Machine-learning estimates for real and hypothetical materials (not first-principles results)

Within ML-r2SCAN, ordered Ga$_{0.125}$Al$_{0.875}$N in Cm (temperature: 300 K) is found to have a lattice thermal conductivity (c) of 133 W/(m K). Within ML-r2SCAN, Sr$_{12}$ScCu$_{6}$ in Im$\bar{3}$ is found to have a plasmonic quality −ε1/ε2 at 633 nm of 0.7. Within ML-HSE06, LiBaLaTe$_{3}$ in Cmcm is found to have a refractive index of 2.5. Within ML-r2SCAN+U, LuGaO$_{3}$ in Pnma (temperature: 300 K) is found to have a tunnelling percent of conductivity of 8. Y2SiO4Se in Pbcm (at 300 K) was studied in ML-r2SCAN, where its median lifetime (heat carriers) equals 5 ps. Within ML-r2SCAN+rVV10 shifted to the HSE06 gap, K$_{2}$MgSeO in Fmm2 is found to have a birefringence at 589 nm of 0.06. ZnMnAl$_{4}$S$_{8}$ in P$\bar{4}$ was studied in ML-r2SCAN, where its hole mass (in the ab plane) equals 6 m_e. LaSbS in P4/nmm was studied in ML-r2SCAN+rVV10, where its bulk over shear modulus equals 1.7.